Estimated by a model fitted to DFT

1. tetragonal Pt2Si (100)/cubic CsH (100): surrogate r²SCAN+rVV10 (remark: this method failed a lab check: work of separation) interface separation energy 0.99 J m-2
2. hexagonal Be (0001)/tetragonal NbTe4 (100): surrogate r²SCAN+rVV10 interface separation energy 0.55 J m-2
3. P-6m2 NbN(10-10) on R-3 CaPtF6(11-20): surrogate r²SCAN+rVV10 (remark: this method failed a lab check: work of separation) interface separation energy 1.15 J m-2
4. I4/m Ga2Te5(121) on Cmcm BaCu4S3(021): surrogate r²SCAN+rVV10 interface separation energy 0.7 J m-2